Approximate values from a learned model for real and hypothetical materials (not first-principles results)

[ML-r2SCAN+rVV10] Ga2S2Te(310) (I4_1md), from the bulk band edges: ionization potential (IP) = 5.80 eV
[ML-DD-RSH-CAM] ordered Mg0.125Zn0.875O (P3m1), Li on the Mg site (remark: further charges may be stable): (0/-1) thermodynamic transition level above the valence band edge = 1.48 eV
[an ML model of an optimally tuned hybrid with spin-orbit coupling] Bi2Cs2MgMnS9Sn (Cc): predicted band gap = 1.61 eV
[ML-r2SCAN+rVV10 with HSE06 band edges] Ir2PdS4 (Pnma), S vacancy (remark: further charges may be stable): (0/-1) thermodynamic transition level above the valence band edge = 0.94 eV
[ML-r2SCAN with HSE06 band edges] MgO6Sc2Zr (Ibca), Sn on the Zr site, Δμ at the growth limit of lowest defect ΔH_f (remark: further charges may be stable): defect formation energy at mid-gap = 0.17 eV
[ML-r2SCAN with HSE06 band edges] B10CSi3 (Cm), B vacancy (remark: further charges may be stable): (0/-1) thermodynamic transition level above the valence band edge = 1.14 eV
[ML-r2SCAN meta-GGA] Cl6Cu3K (C2/m): resistivity ρ at 300 K = 119 μΩ·cm
[ML-r2SCAN with hybrid band edges] GaLaO3/In2AsP interface (remark: a learned potential made the glass; this method failed a lab check): CBM of the insulator relative to the semiconductor = 2.36 eV
[ML-r2SCAN+rVV10] Bi3Gd4S15Sb2(0001) (R-3): specific surface energy = 0.29 J m-2
[ML-r2SCAN meta-GGA] amorphous As89Ba6Mg5 oxynitride with 38% N (remark: a learned potential made the glass): predicted gap with tail states = 2.36 eV
[ML-HSE06 + spin-orbit coupling] Si0.84375Ge0.15625/Si0.9375Sn0.0625 interface on a (001) Al0.6875Ga0.3125As substrate (remark: this method failed a lab check): CBM of the second layer relative to the first layer = 0.03 eV
[ML-r2SCAN0] Mg(ClO3)2·H2O (P21/c): low-frequency dielectric constant = 4.58